{"formula": "melt-quenched amorphous Ta0.44Ti0.38Bi0.18O2.13", "xc": "ML-r2SCAN+rVV10", "remark": "a learned potential made the glass", "density [g/cm³]": 6.8}